## interface between TiNi and 6H-SiC(0001)
ML-r²SCAN with HSE06 band edges results
remark: this method failed a lab check
Schottky barrier height for electrons: 0.83 eV

## PdGa2Zn7Mg6Y [Imm2]
ML-r²SCAN results
estimated band-gap energy: 0.00 eV

## Ga5RuO4 (gallium ruthenium oxide) [P2_1/m]
ML-r²SCAN results
estimated band-gap energy: 0.00 eV

## Zr4C2Te [R-3m]
ML-r²SCAN results
estimated band-gap energy: 0.00 eV

## amorphous SiGePOx (Si:Ge:P = 43:39:18)
ML-r²SCAN+rVV10 results
remark: a learned potential made the glass
material density: 2.88 g/cc

## R-3m PdCoO2(01-12) on P6/mmm NbAu2(10-10)
ML-r²SCAN+rVV10 results
remark: this method failed a lab check
interfacial work of separation: 3.73 J m-2

## crystalline HfTi/a-Al2O3 interface
ML-r²SCAN results
remark: a learned potential made the glass; this method failed a lab check
metal gate effective work function: 3.60 eV

## AuSn on H-terminated diamond(001)
ML-r²SCAN with HSE06 band edges results
remark: this method failed a lab check
Schottky barrier height for electrons: 4.91 eV

## Y2Cs7SbBrF15 [P-31c], 300 K
ML-r²SCAN results
isotopically pure lattice thermal conductivity: 0.48 W/(m K)

## a-MgO0.61N0.26/GaN
ML-r²SCAN with hybrid band edges results
remark: a learned potential made the glass; this method failed a lab check
conduction-edge offset (Mg1O0.61N0.26 minus GaN): -0.05 eV

## Sb(0001)/1L Bi2Te3
ML-r²SCAN+rVV10 with HSE06 band edges results
remark: this method failed a lab check
Schottky barrier height for electrons: -0.66 eV

## MgMnCo3Ge (magnesium manganese cobalt germanide) [Cmm2]
ML-r²SCAN+rVV10 results
incompressibility: 146 GPa